Task: estimate the ML-r2SCAN result for the HfPd6Au (201) surface (No. 123).
Answer: adsorption energy of OOH by r2SCAN 2.73 eV

Q: What does an ML model of the study of adsorption in HSE06+D4 (starting from r2SCAN's structures) give for the MoCoGe (100) surface (No. 62)?
A: The adsorption energy of O by HSE06+D4 is -0.79 eV.

Task: estimate the ML-RPBE result for the TaMnSb (001) surface (No. 139).
Answer: adsorption energy of COOH by RPBE -0.03 eV

Q: What does ML-RPBE give for the La4CoZn3 (111) surface (No. 123)?
A: The adsorption energy of C by RPBE is 2.03 eV.

Q: What does an ML model of the study of adsorption in HSE06+D4 (starting from r2SCAN's structures) give for the Cr3GaN (001) surface (No. 11)?
A: The adsorption energy of H by HSE06+D4 is -0.41 eV.

Q: What does ML-RPBE give for the Al2AsSb (110) surface (No. 122)?
A: The adsorption energy of H by RPBE is 0.47 eV.

Q: What does ML-RPBE give for the Sc2ZrCu (010) surface (No. 63)?
A: The adsorption energy of OOH by RPBE is 1.58 eV.

Task: estimate the ML-r2SCAN result for the Y2GeSbSe2 (001) surface (No. 129).
Answer: adsorption energy of H by r2SCAN 0.58 eV

Q: What does ML-r2SCAN give for the β-PrIr2Si2 (101) surface?
A: The adsorption energy of H by r2SCAN is -0.74 eV.

Task: estimate the ML model of the study of adsorption in HSE06 (starting from r2SCAN's structures) result for the La2NiCu2 (010) surface (No. 63).
Answer: adsorption energy of S by HSE06 -3.00 eV

Q: What does ML-r2SCAN give for the (100) surface of MgY2Te4 (I-42d)?
A: The adsorption energy of S by r2SCAN is -0.56 eV.

Task: estimate the ML model of the study of adsorption in HSE06 (starting from r2SCAN's structures) result for the YPd3AgBe (11-20) surface (No. 160).
Answer: adsorption energy of S by HSE06 -2.21 eV

Q: What does ML-RPBE give for the Co2O (110) surface (No. 123)?
A: The adsorption energy of S by RPBE is -1.11 eV.

Task: estimate the ML-RPBE result for the Pd16S7 (110) surface (No. 217).
Answer: adsorption energy of H by RPBE -0.27 eV

Q: What does an ML model of the study of adsorption in HSE06+D4 (starting from r2SCAN's structures) give for the Cs2Ba2SrO4 (02-21) surface (No. 166)?
A: The adsorption energy of O by HSE06+D4 is 1.40 eV.

Task: estimate the ML model of the study of adsorption in HSE06 (starting from r2SCAN's structures) result for the (10-10) surface of Mg4Zn5Cu2 (P63/mmc).
Answer: adsorption energy of CO by HSE06 -0.52 eV

Task: estimate the ML-RPBE result for the Sc17Se24 (132) surface (No. 82).
Answer: adsorption energy of H by RPBE -0.16 eV

Q: What does ML-r2SCAN give for the (001) surface of Ru2Ti (Cmcm)?
A: The adsorption energy of H by r2SCAN is -0.91 eV.

Q: What does an ML model of the study of adsorption in HSE06+D4 (starting from r2SCAN's structures) give for the (11-20) surface of KZr2AsN2 (P-3m1)?
A: The adsorption energy of H by HSE06+D4 is -0.49 eV.

Q: What does an ML model of the study of adsorption in HSE06+D4 (starting from r2SCAN+rVV10's structures) give for the Hf2Ta6CoRh3C6 (11-21) surface (No. 187)?
A: The adsorption energy of O by HSE06+D4 is -2.16 eV.

Q: What does ML-RPBE give for the (10-10) surface of HfAs (P63/mmc)?
A: The adsorption energy of C by RPBE is 2.38 eV.

Q: What does ML-r2SCAN give for the Ca4Rh (100) surface (No. 10)?
A: The adsorption energy of O by r2SCAN is -2.71 eV.

Task: estimate the ML-RPBE result for the YHf6Nb3Fe3 (001) surface (No. 21).
Answer: adsorption energy of N by RPBE -2.64 eV

Task: estimate the ML-RPBE result for the (0001) surface of InTi3N2 (P63/mmc).
Answer: adsorption energy of O by RPBE -2.86 eV